Crystal, Symmetry, Method, Remark, Highest phonon wavenumber at q = 0 (without LO–TO splitting) [cm-1]
Y2CuO4, I4/mmm, ML-r2SCAN+U, without LO-TO splitting, 595
Mg₃VS₄, #221, ML-r2SCAN+rVV10, without LO-TO splitting, 326
HfNa2, Fd-3m, ML-r²SCAN, without LO-TO splitting, 214
Ge2SbAs3, Pbam, ML-HSEsol, without LO-TO splitting, 294
ErPS4, I41/acd, ML-r²SCAN, without LO-TO splitting, 605
Ca₂Ag₂AlS₅, #12, ML-r²SCAN, without LO-TO splitting, 394
Ca4SiGeO8, Pnma, ML-HSE06, without LO-TO splitting, 979
Ca₄TiN₄, #2, ML-r²SCAN, without LO-TO splitting, 720
K2WO3, P-3m1, ML-r²SCAN, without LO-TO splitting, 778
Bi₂TeO₅, #14, ML-r²SCAN, without LO-TO splitting, 710
Sc₃SbO₃, #2, ML-r²SCAN, without LO-TO splitting, 592
Ra₃P₆O₆N₈, #147, ML-r²SCAN, without LO-TO splitting, 1222
LaMo₃(BO₃)₄, #155, ML-r2SCAN+U, without LO-TO splitting, 1327
KNbMoO₆, #143, ML-r²SCAN, without LO-TO splitting, 888
BaHfTa₂O₈, #15, ML-HSE06, without LO-TO splitting, 875
MgSnF4, C2, ML-r2SCAN+rVV10, without LO-TO splitting, 521
Si₂BO₄N, #176, ML-r2SCAN+rVV10, without LO-TO splitting, 1453
Sr₅HfBi₂Sb₂O₇, #59, ML-r²SCAN, without LO-TO splitting, 718
NiFeSbO₅, #55, ML-r2SCAN+U, without LO-TO splitting, 761
KMnBr₃, #62, ML-r2SCAN+U, without LO-TO splitting, 213
InSiMoO₆, #105, ML-r2SCAN+U, without LO-TO splitting, 868
LiAl₈Fe₂Pd₂, #139, ML-r²SCAN, without LO-TO splitting, 441
Li₂Ta₄O₁₁, #167, ML-r²SCAN, without LO-TO splitting, 922
RbBrO2F2, Pca21, ML-r²SCAN, without LO-TO splitting, 889
Mg3(AsO4)2, Cmce, ML-r²SCAN, without LO-TO splitting, 907
eulytite (Si₃Bi₄O₁₂), -, ML-r²SCAN, without LO-TO splitting, 985
HfVF₆, #225, ML-PBEsol+U, without LO-TO splitting, 645
InBrF2, P42/mnm, ML-r²SCAN, without LO-TO splitting, 502
SnPN₃, #24, ML-HSE06, without LO-TO splitting, 1184
Rb2ZnSiSe4, Fddd, ML-r2SCAN+rVV10, without LO-TO splitting, 436
K8Li4PuCd3Br24, P21/c, ML-r2SCAN+U, without LO-TO splitting, 276
RaFeIrO₆, #149, ML-r2SCAN+U, without LO-TO splitting, 693